Learned estimates of DFT results for known or invented materials (not first-principles results):

Na3GaP2 (space group P-1) | ML-r²SCAN+rVV10 | formation energy from the elements -0.55 eV per atom
largely disordered In3Al electrode on amorphous Al2O3, interfacial oxygen 7 nm⁻² | ML-DFT (r2SCAN) (remark: a learned potential made the glass) | unrelaxed W_ad 3.12 J m⁻²
amorphous As36Ga16Se32Te16 | ML-r²SCAN+D3 (remark: a learned potential made the glass) | per-atom formation energy -0.15 eV per atom
CoPdTeO6 (space group P-31c) | ML-r²SCAN+U | m_h* 4.9 mₑ
HgCd3As2Br2 (space group Pmma) | ML-r²SCAN+rVV10 | CBM effective mass 0.161 mₑ
HgC4O2H4Br2 (space group Imma) | ML-r²SCAN+rVV10 | bulk modulus B 16.7 GPa
NiPdTa2(10-2) (space group P2_1/m) | ML-RPBE | ΔE_CO* (RPBE) -1.81 eV
Nd7GaO4Se8 (space group Pbam), (010) surface | ML-DFT (r2SCAN) (remark: 4f levels left out) | E_vac − E_VBM 5.76 eV
Pd5ZnSb (space group P4/mmm) | ML-r²SCAN, quasi-harmonic to first order | average linear CTE at 300 K (r2SCAN) 13.4 ppm/°C
FeRh2Ge (space group Fm-3m), Ge and Fe on each other's sites, charge: 0 | ML-DFT (r2SCAN) | total energy change on exchanging the positions of two nearby atoms 0.56 eV
Ag4HfTe4 (space group I-42m) | ML-DFT (r2SCAN) | m_h* 0.91 mₑ
R-3m Sb(0001) on Cm ScAl3N4(010) [wurtzite (11-20)] | ML-r²SCAN+rVV10 with HSE06 band edges (remark: this method failed a lab check) | electron barrier height 2.69 eV